ML-r²SCAN gives NiRhZnIn (F-43m) an interband ε2 (5 eV) of 7.50. ML-r2SCAN+U predicts that V4Cu3DyO12 (Im-3, No. 204) has an interband ε2 (5 eV) of 6.14. ML-r²SCAN gives Y2Pt3AuSi4 (P-4m2) an interband ε2 (5 eV) of 7.97. ML-r²SCAN predicts that LaIrZnGe2 (I-4m2) has an interband ε2 (5 eV) of 10.4.